Estimated by a model fitted to DFT

| Crystal | Functional | W_sep [J/m²] |
|---|---|---|
| apatite Ca₅P₃O₁₂F(0001) on top of cubic InSb(111)A | estimated r²SCAN+rVV10 | 0.6 |
| orthorhombic CaTi₂O₄(010) on top of tetragonal Ti₅Se₄(100) | estimated r²SCAN+rVV10 | 1.01 |